Learned estimates of DFT results for materials that may not exist.

Compound  Functional  Remark  Conduction band offset ΔE_c (positive if lower in the first layer) [eV]
β-Al1.5Ga0.5O3/β-AlGaO3 interface, strained to β-Ga2O3 (010)  an ML model of a dielectric-dependent hybrid+SOC  this method failed a lab check  -0.38